Estimated by a model fitted to DFT

[ML-estimated r2SCAN+rVV10] P6/mmm YSi2(10-11) on Fm-3m Cs2GeF6(111) (remark: this method failed a lab check: work of separation): work of separation = 0.26 J/m²